ML estimates for materials that may not exist (not first-principles results).

[ML-DFT-r2SCAN] trigonal CaIn5Ru4 in P-3: v_F,rms = 2.8 ×10⁵ m/s
[ML-DFT-r2SCAN] tetragonal Ti3Al2CoMoOs in P4/mmm: v_F,rms = 3.2 ×10⁵ m/s
[ML-DFT-r2SCAN] Ta3CuMo3C5 in Fmm2: v_F,rms = 3.6 ×10⁵ m/s
[ML-DFT-r2SCAN] monoclinic LiCdN in Pm: v_F,rms = 3.4 ×10⁵ m/s
[ML-DFT-r2SCAN] tetragonal ScCo2As2 in P4/nmm: v_F,rms = 4.0 ×10⁵ m/s
[ML-DFT-r2SCAN] orthorhombic ordered Si0.75Ge0.125Sn0.125 in Amm2: v_F,rms = 4.3 ×10⁵ m/s
[ML-r2SCAN+rVV10] rhombohedral La8PtTe4S3 in R-3m: v_F,rms = 3.0 ×10⁵ m/s
[ML-r2SCAN+rVV10] orthorhombic Y3Sc2S in Immm: v_F,rms = 2.1 ×10⁵ m/s